Values estimated by a neural network (not first-principles results)

* Cu(001) on Y2SiO5(001) (X2 oxyorthosilicate structure): ML-r²SCAN+rVV10 with HSE06 band edges Schottky barrier Φ_n 3.19 eV
* Pt(111) on GeO2(110) (rutile structure): ML-r²SCAN+rVV10 with HSE06 band edges Schottky barrier Φ_n 0.97 eV
* Sn(100) on TiO2-ended BaTiO3(001) (cubic perovskite structure): ML-r²SCAN+rVV10 with HSE06 band edges Schottky barrier Φ_n -0.04 eV
* Pd(001) deposited on litharge-type SnO(001): ML-r²SCAN+rVV10 with HSE06 band edges Schottky barrier Φ_n 0.01 eV
* Sb(0001) deposited on orthorhombic perovskite-type SrHfO3(001): ML-r²SCAN+rVV10 with HSE06 band edges Schottky barrier Φ_n 2.58 eV
* Cu3Au(111) on ThO2(111) (fluorite structure): ML-r²SCAN+rVV10 with HSE06 band edges Schottky barrier Φ_n 2.74 eV
* Pt3Sn(111) deposited on matlockite-type LaOCl(001): ML-r²SCAN+rVV10 with HSE06 band edges Schottky barrier Φ_n 2.45 eV
* Pt(111) deposited on orthorhombic perovskite-type YAlO3(010): ML-r²SCAN+rVV10 with HSE06 band edges Schottky barrier Φ_n 4.62 eV
* Cr(110) deposited on wurtzite-type BeO(10−10): ML-r²SCAN+rVV10 with HSE06 band edges Schottky barrier Φ_n 4.99 eV
* Rh(111) deposited on ZrO2(210) (polar orthorhombic hafnia type): ML-r²SCAN+rVV10 with HSE06 band edges Schottky barrier Φ_n 2.53 eV
* Zn(0001) deposited on SnO2-ended cubic perovskite-type BaSnO3(001): ML-r²SCAN+rVV10 with HSE06 band edges Schottky barrier Φ_n -0.11 eV
* Sb(0001) deposited on β-YF3-type YF3(010): ML-r²SCAN+rVV10 with HSE06 band edges Schottky barrier Φ_n 3.97 eV